| formula | symmetry | method | remark | result |
|---|---|---|---|---|
| Pt0.74Ti0.11Si0.15 glass | - | ML-DFT-r2SCAN | a learned potential made the glass | material density 14.30 g/cc |
| La3GaAlSn2 | Imm2 | ML-DFT-r2SCAN | - | unscreened plasma frequency 2.28 eV |